Compound, Space group, Functional, Result
V4CuNbC2, P-6m2, ML-r2SCAN meta-GGA, Drude plasma frequency 2.8 eV
Pt4Sn, No. 87, ML-r2SCAN meta-GGA, intraband plasma energy at the r2SCAN level 5.1 eV
Sc5Se4S, No. 194, ML-r2SCAN meta-GGA, Drude plasma frequency 3.0 eV
Zr2Bi5Te7S4, No. 7, ML-r2SCAN+rVV10, Drude plasma frequency 1.5 eV
Zn4GaAl, No. 164, ML-r2SCAN meta-GGA, Drude plasma frequency 9.8 eV
Sr2La7Ga13Ir2, No. 166, ML-r2SCAN meta-GGA, Drude plasma frequency 2.2 eV
Nd2TiZr3Ni4, P-4m2, ML-r2SCAN meta-GGA, Drude plasma frequency 2.8 eV
Zr2Ti5GeB4N2, R3m, ML-r2SCAN meta-GGA, Drude plasma frequency 3.2 eV
MgInSb3P3, No. 216, ML-r2SCAN meta-GGA, Drude plasma frequency 2.4 eV
Mn6FeCoPt12, No. 97, ML-r2SCAN meta-GGA, Drude plasma frequency 3.6 eV
Sc2Co3Si12Ru9, No. 191, ML-r2SCAN meta-GGA, Drude plasma frequency 2.8 eV
Ag6ZnSn, No. 2, ML-r2SCAN meta-GGA, Drude plasma frequency 6.6 eV